crystal	theory	remark	formation energy E_f [eV per atom]
amorphous Mo69P26Sr5	ML-r²SCAN	a learned potential made the glass	-0.14
amorphous Zn52Si48 oxide	ML-r²SCAN+rVV10	a learned potential made the glass	-2.37
amorphous C34B22Ga37H7 at 2.903 g/cm³	ML-r²SCAN+rVV10	a learned potential made the glass	0.27
amorphous Pb0.67Si0.33O1.33	ML-r²SCAN+rVV10	a learned potential made the glass	-2.00
amorphous Ba0.67N0.33 (ρ = 3.434 g/cm³)	ML-r²SCAN+rVV10	a learned potential made the glass	-0.26
amorphous In0.71Ti0.18Ge0.11O1.65	ML-r²SCAN+rVV10	a learned potential made the glass	-2.08
amorphous Co0.6B0.15W0.14Ta0.11	ML-r²SCAN	a learned potential made the glass	0.07
amorphous Al0.64Zr0.2Ge0.16O1.68	ML-r²SCAN+rVV10	a learned potential made the glass	-3.04